# Properties predicted by machine learning (not calculations)

melt-quenched amorphous Y2O3–SiO2–Ta2O5 (33.6 mol% Y2O3, 54 mol% SiO2, 12.4 mol% Ta2O5)
functional: ML-r2SCAN meta-GGA
remark: a learned potential made the glass
formation energy per atom (ΔEf): -3.33 eV atom⁻¹

tetragonal Zr2GeGaH2 (P-4m2, no. 115)
functional: ML-HSE06 hybrid DFT
predicted Eg: 0.00 eV

melt-quenched amorphous As7Sb7Te23Se63 (at.%)
functional: ML-HSE06 hybrid DFT
remark: a learned potential made the glass
predicted bandgap energy with band tails omitted: 1.55 eV

melt-quenched amorphous Al2O3–Y2O3–SiO2 (36.7 mol% Al2O3, 30 mol% Y2O3, 33.3 mol% SiO2)
functional: ML-r2SCAN meta-GGA
remark: a learned potential made the glass
formation energy per atom (ΔEf): -3.35 eV atom⁻¹